# Predictions of a model fitted to DFT

- InYO3 (#4): ML-r2SCAN+rVV10 and r2SCAN peak electromechanical coupling k² of the shear thickness mode 0.4 %
- TlCdSbTe (#160): ML-r2SCAN+rVV10 and r2SCAN peak electromechanical coupling k² of the shear thickness mode 0.1 %
- GaGd3O6 (#36): ML-r2SCAN+U and HSE06 peak electromechanical coupling k² of the shear thickness mode 1.3 %
- LaTeCl (#186): ML-r2SCAN+rVV10 and r2SCAN peak electromechanical coupling k² of the shear thickness mode 3.3 %
- Al3FeBa2O8 (#4): ML-r2SCAN+U and HSE06 peak electromechanical coupling k² of the shear thickness mode 6.5 %
- Bi2La4O9 (#1): ML-DFT (r2SCAN) peak electromechanical coupling k² of the shear thickness mode 21.0 %
- Sr4HoO10B3 (#8): ML-DFT (r2SCAN) peak electromechanical coupling k² of the shear thickness mode 5.6 %
- Tl3SbO3 (#198): ML-DFT (r2SCAN) peak electromechanical coupling k² of the shear thickness mode 1.1 %
- Cr8Cu3MgO16 (#115): ML-r2SCAN+U and HSE06 peak electromechanical coupling k² of the shear thickness mode 0.3 %
- MoV2Ti3Se6S11 (#1): ML-r2SCAN+rVV10 and r2SCAN peak electromechanical coupling k² of the shear thickness mode 0.6 %
- Ag3Cu3VNbTe4Se4 (#35): ML-r2SCAN+rVV10 and r2SCAN peak electromechanical coupling k² of the shear thickness mode 1.6 %
- K3SbS3 (#198): ML-DFT (r2SCAN) peak electromechanical coupling k² of the shear thickness mode 0.2 %
- Zn12CuTlS14 (#146): ML-r2SCAN+rVV10 and r2SCAN peak electromechanical coupling k² of the shear thickness mode 0.8 %
- Al2Ba3CSe2SO (#122): ML-DFT (r2SCAN) peak electromechanical coupling k² of the shear thickness mode 1.5 %
- Al3InCo3Se8O (P-4m2): ML-r2SCAN+rVV10 and r2SCAN peak electromechanical coupling k² of the shear thickness mode 0.6 %
- In4CdAs4Se (#160): ML-r2SCAN+rVV10 and r2SCAN peak electromechanical coupling k² of the shear thickness mode 0.0 %
- Y2CaOTe3 (#44): ML-DFT (r2SCAN) peak electromechanical coupling k² of the shear thickness mode 5.9 %
- BaV2O5(OH) (Pm): ML-r2SCAN+U and HSE06 peak electromechanical coupling k² of the shear thickness mode 4.1 %
- Zn2CdTe3 (#9): ML-r2SCAN+rVV10 and r2SCAN peak electromechanical coupling k² of the shear thickness mode 0.0 %
- WSiS4 (#187): ML-r2SCAN+rVV10 and r2SCAN peak electromechanical coupling k² of the shear thickness mode 0.1 %
- Ca2ZnGe2OS6 (P-421m): ML-DFT (r2SCAN) peak electromechanical coupling k² of the shear thickness mode 1.9 %
- Al2CuAsSe2 (#119): ML-DFT (r2SCAN) peak electromechanical coupling k² of the shear thickness mode 0.1 %
- HgZnBeTe3 (#33): ML-r2SCAN+rVV10 and r2SCAN peak electromechanical coupling k² of the shear thickness mode 0.3 %
- Au2O7Te2 (#32): ML-r2SCAN+rVV10 and r2SCAN peak electromechanical coupling k² of the shear thickness mode 6.2 %
- BiHMn2O6 (#9): ML-r2SCAN+rVV10 and r2SCAN peak electromechanical coupling k² of the shear thickness mode 4.1 %
- CdCu2SiTe4 (#121): ML-DFT (r2SCAN) peak electromechanical coupling k² of the shear thickness mode 0.2 %
- TiNbP3O12 (#161): ML-DFT (r2SCAN) peak electromechanical coupling k² of the shear thickness mode 0.1 %
- In2Sr2SiO7 (#4): ML-DFT (r2SCAN) peak electromechanical coupling k² of the shear thickness mode 2.0 %
- Al2CS (#122): ML-DFT (r2SCAN) peak electromechanical coupling k² of the shear thickness mode 0.3 %
- La2BeO4 (I-42d): ML-DFT (r2SCAN) peak electromechanical coupling k² of the shear thickness mode 3.3 %
- Ba2Al3Fe16O29 (P21): ML-r2SCAN+U and HSE06 peak electromechanical coupling k² of the shear thickness mode 0.7 %